Surrogate-model predictions

ML-estimated HSE06 run on wurtzite BeO, substitutional calcium on the beryllium sublattice next to interstitial nitrogen (remark: shallow levels aren't counted) finished: location of ε(-1/-3) above the valence band edge = 7.23 eV